Y3Sc2Rb3N8 (R3m) was studied in ML-DFT-r2SCAN, where its estimated band gap equals 0.05 eV. Within ML-DFT-r2SCAN, CaBiO2I (P3121) is found to have an estimated band gap of 3.42 eV. Within ML-DFT-r2SCAN, LaTb3Al9Au3C12 (P4/mmm) (remark: 4f levels left out) is found to have an estimated band gap of 0.00 eV. Within ML-DFT-r2SCAN, Te3Ge4Pb4 (C2/m) is found to have an estimated band gap of 0.00 eV. Within ML-r2SCAN+rVV10, Ba5P2OSe (Cmc21) is found to have an estimated band gap of 1.04 eV. MgRh5Sb3 (Cmcm) was studied in ML-DFT-r2SCAN, where its estimated band gap equals 0.00 eV. Within ML-r2SCAN+rVV10, TlSrBiTeO6 (F-43m) is found to have an estimated band gap of 2.16 eV. Within ML-r2SCAN+rVV10, Nd2MgTe4 (P-1) (remark: 4f levels left out) is found to have an estimated band gap of 1.06 eV. Ca2As2BrClO4 (Cm) was studied in ML-r2SCAN+D4, where its estimated band gap equals 3.89 eV. La2PdAu3 (Pmm2) was studied in ML-DFT-r2SCAN, where its estimated band gap equals 0.00 eV. CaRu4Ge2 (P4/mmm) was studied in ML-DFT-r2SCAN, where its estimated band gap equals 0.00 eV. H27C22N5O5 (P-1) was studied in ML-r2SCAN+rVV10, where its estimated band gap equals 2.34 eV.